Estimated by a model fitted to DFT

| crystal | symmetry | case | method | result |
|---|---|---|---|---|
| 3C-SiC | - | F(Si) diffusing via V(Si) [+1] | ML-estimated HSE06 | rate-limiting migration barrier 7.23 eV |
| GeO2 | P3121 | Mn migration by the interstitial mechanism, α-quartz, charge +3 | ML-estimated HSE06 | activation energy for migration 0.36 eV |
| Al2O3 | C2/m | +1 state of interstitial Cr, θ-phase | estimated HSE06 | diffusion barrier 0.43 eV |
| ZnTe | - | interstitial Fe atoms in charge state +3, zinc-blende | surrogate HSE06 | diffusion barrier 0.79 eV |
| Si | Fd-3m | Mg migration by the vacancy mechanism, diamond-cubic, on Si's site, paired with a vacancy of Si, charge +2 | surrogate r2SCAN | migration energy 1.59 eV |
| SiGe | F-43m | vanadium migration by the interstitial mechanism, ordered zinc-blende, charge +2 | estimated DFT-HSE06 | migration barrier 1.51 eV |
| rutile SnO2 | - | Fe(Sn) diffusing via V(Sn), q = 0 | ML-estimated r2SCAN | long-range migration barrier 3.5 eV |
| AlAs | F-43m | 0 state of Sb on interstitial sites, zinc-blende | surrogate r2SCAN | kinetic barrier to long-range diffusion 1.02 eV |
| Si3N4 | P63/m | Cr(i)^+3, β-phase | estimated r2SCAN | migration barrier 0.56 eV |
| TiO2 | P42/mnm | interstitial platinum diffusion, rutile, charge 0 | estimated r2SCAN | migration enthalpy 1 eV |
| polar orthorhombic HfO2 | - | mobile interstitial Ru, q = 0 | ML-predicted r2SCAN | rate-limiting migration barrier 1.85 eV |
| ZnSe | F-43m | Fe on interstitial sites, q = +1, zinc-blende | ML-predicted r2SCAN | activation energy for migration 0.38 eV |
| GaN | - | Re_Ga + V_Ga complex, q = +1, wurtzite | ML-predicted r2SCAN | rate-limiting migration barrier 2.82 eV |
| Sc2O3 | Ia-3 | Te_int(+2), bixbyite | surrogate r2SCAN | migration energy 1.64 eV |
| GaSb | F-43m | Li hopping via vacancies, zinc-blende, on Ga's site, paired with a vacancy of Ga, charge -3 | estimated HSE06 | migration barrier 1.82 eV |
| BeO | P63mc | Sc substituting Be and migrating via a Be vacancy in charge state -1, wurtzite | ML-estimated r2SCAN | migration barrier 2.28 eV |
| Si2N2O | - | Mn_int, q = +1, orthorhombic | ML-estimated r2SCAN | hopping barrier for long-range diffusion 0.37 eV |
| monoclinic ZrO2 | - | Al_i(+3) | estimated HSE06 | migration energy 2.25 eV |
| ZrSiO4 | - | O-site As with an adjacent O vacancy carrying total charge +1, zircon-type | estimated r2SCAN | migration energy 2.84 eV |
| rhombohedral YOF | - | +6 state of interstitial W atoms | ML-estimated r2SCAN | hopping barrier for long-range diffusion 2.58 eV |
| Ga2O3 | - | Mn_Ga–V_Ga pair with charge -3, β-phase | ML-r2SCAN | migration barrier 1.99 eV |
| Y2O3 | Ia-3 | W(Y) diffusing via V(Y) in the 0 charge state, bixbyite | estimated r2SCAN | migration energy 3.4 eV |
| WSe2 | P63/mmc | interstitial La atom with charge +3, bulk 2H | ML-estimated HSE06 | migration barrier 1.58 eV |
| BAs | F-43m | interstitially diffusing H, q = -1, zinc-blende | ML-predicted r2SCAN | hopping barrier for long-range diffusion 1.12 eV |
| hafnon, HfSiO4 | - | Mn atom at an interstitial site in the +1 charge state | ML-estimated r2SCAN | migration energy 0.57 eV |
| Nb | Im-3m | Pt_Nb-V_Nb pair, bcc | ML-r2SCAN | migration barrier 1.35 eV |
| CaF2 | - | Cr interstitial carrying total charge +1, fluorite-type | surrogate HSE06 | migration barrier 1.8 eV |